Sr3Mg7Ir3Au (space group Immm, no. 71) by ML-DFT (r2SCAN) => Drude plasma energy ħΩ_p 3.24 eV
AlPO2S2 (space group P-4, no. 81) by ML-DFT (r2SCAN) => r2SCAN high-frequency relative permittivity 3.27